Approximate values: calculated results with some random noise added.

System: R-3c Ga2O3(0001) on P42/mbc SeO2(100); functional: approximate r²SCAN+rVV10 with HSE06 band edges; conduction offset (film less substrate): about 1.6 eV.
Turning to substitutional Pb on Ge or Si sites at the Ge/Si(001) interface (1.69×10¹⁴ atoms/cm²), the approximate r2SCAN energy relative to the main interface site (in place of Si, in the first atomic layer of Si) amounts to 0.07 eV.
Approximate HSE06 puts the binding energy (positive if they attract) (Fermi level at the conduction band's bottom) for the complex formed by a substitutional Ti impurity at the Si site and a C vacancy (Ti(Si)–V(C)) in 4H-SiC at about 2.85 eV.
We report the approximate r²SCAN+rVV10 with HSE06 band edges electron barrier from the lower sheet into the upper for 1L-MoSi2N4/1L-WTeSe as 0.33 eV.
Estimated migration barrier (in all three dimensions) for vacancy-mediated Sn diffusion on the Ti sublattice in anatase TiO2 (I41/amd, -4 charge state) (remark: The r2SCAN search in 96 sites also met a path whose top is at only about 2.1 eV) (approximate r2SCAN): about 2.41 eV.
The table lists the approximate r2SCAN segregation energy (from the interior of GaAs) for interstitial O at the GaAs/Ge(001) interface (0.78×10¹⁴ atoms/cm²) (remark: a nearly equal site gives another shift) as about -0.6 eV.
Note that the approximate PBE0 binding energy (positive if they attract) (Li_Zn(-1) + Sn_Ga(+1) → Li_Zn–Sn_Ga(0)) for the complex formed by a substitutional Li impurity at the Zn site and a substitutional Sn impurity at the Ga site (Li(Zn)–Sn(Ga)) in ZnGaInO4 (P2/m, alloy in an ordered configuration) is 0.46 eV.
